Formula & Method & Electron barrier height [eV] \\
\hline
beryllium oxide (11$\bar{2}$0) (wurtzite type)–zinc(0001) interface & ML-r²SCAN+rVV10 with HSE06 band edges & 4.6 \\
Pb(111) on In2O3(0001) (corundum structure) & ML-r²SCAN+rVV10 with HSE06 band edges & -0.3 \\